TiNb (Pm-3m), (210) surface plane; ML-r2SCAN; ΔE_S* (r2SCAN) -3.81 eV